Datasheet — Li₁.₉₄₁Si₁.₉₁B₀.₀₉O₄.₉₄₁
ML-estimated low-frequency dielectric constant ........ 6.1
Datasheet — Sr₂PtSi₂O₈
ML-estimated low-frequency dielectric constant ........ 8
Datasheet — Hf₀.₀₅Ti₀.₉₅PbO₃
ML-estimated low-frequency dielectric constant ........ 100
Datasheet — Mg0.58Ni0.42O
ML-estimated low-frequency dielectric constant ........ 9